Learned estimates of DFT results.

Ba2GeO4 [No. 14], Si_{Ge}, in the growth limit that most favours this defect / ML-r2SCAN with HSE06 band edges (remark: further charges may be stable) / formation energy with Fermi level at valence band top (charge 0) -0.09 eV
CsCuCeSe3 [No. 63] / ML-DFT-HSE06 / reflectance below the gap 0.188